Neither calculated nor measured, every value below is a machine-learned model's estimate of what the named method would find. Some random noise has been added.

ML-estimated HSE06 hybrid DFT predicts the E_b (neutral pair from neutral constituents, energy cost of separating the pair) for Bi on O's site next to P on Ge's site in alpha-quartz GeO2 (P3121) to be about 2.0 eV.
For the total complex binding energy (summed formation energies of the neutral constituents minus that of the neutral cluster) of a vacancy with one As and three N on neighbouring lattice sites in Ge, ML-estimated HSE06 hybrid DFT yields 6.8 eV.
ML-estimated r2SCAN meta-GGA puts the work of separation after relaxation for CuAu(101)/Ni2Si(210) with H at 6.4 atoms per nm² between film and substrate (remark: not checked against measurements) at about 1.5 J m-2.
For the vacancy-dopant cluster C4V in diamond cubic silicon with an extra Li atom between lattice sites attached, the interstitial trapping energy (energy before capture minus energy after, neutral charge states throughout) at the ML-estimated HSE06 hybrid DFT level of theory is about 2.90 eV.
The short answer is that the ML-estimated r2SCAN+rVV10 relaxed film-substrate work of separation for La(111) in contact with B-ended ZrB2(0001) across an interface containing 1.14 ML of O (remark: this method has passed no lab check, and failed one on pairs that react) is 0.6 J m-2.
The value we adopt for the ML-estimated r2SCAN meta-GGA interfacial dopant segregation energy of Ga substituting for Ge sitting between the Yb3Ge5 (AlB2 type with ordered vacancies) film and the Ge(111) surface (remark: an idealized interface) is about -0.31 eV.
As for a complex of a W atom occupying a Si lattice site and a F atom occupying a Ge lattice site (W_{Si}–F_{Ge}) in zinc-blende Si₀.₅Ge₀.₅ (an ordered alloy), the pair binding energy for neutral defects (> 0 is attractive) with ML-estimated HSE06 hybrid DFT comes out at about 2.83 eV.
Within ML-estimated r2SCAN+rVV10, the relaxed separation work (lower of the values for leaving the impurity on the film or on the substrate) for the TiN(001)/Si2N2O(110) interface after the addition of 0.39 ML of F (remark: this method failed its lab check) comes to 1.46 J m-2.
What does ML-estimated HSE06 hybrid DFT give for the binding energy E$_{b}$ for neutral defects (positive = bound) of a defect pair of a Nb-for-Si substitution and a Sc-for-Ge substitution in zinc blende SiGe (F$\bar{4}$3m, ordered alloy phase)? 3.0 eV.
Note on Zn(0001) on rutile-type TiO2(110) with Cr at an areal density of 2.6 nm^-2 trapped beneath the film (remark: not checked against measurements): work of separation (relaxed separated slabs minus the joined interface, per unit area, with the impurity on its preferred side) with ML-estimated r2SCAN meta-GGA is 1.0 J m-2.
The binding energy (neutral pair from neutral constituents, positive = bound) obtained with ML-estimated HSE06 hybrid DFT for interstitial manganese neighboring interstitial cobalt (Mn_{i}–Co_{i}) in monoclinic InGaZnO4 (IGZO) (P2/m, No. 10, chemically ordered alloy) is 0.7 eV.
